HfNb₂Cl₆ (132̄) surface (space group Cm, No. 8) by ML-r2SCAN+rVV10 → surface energy γ 0.33 J/m2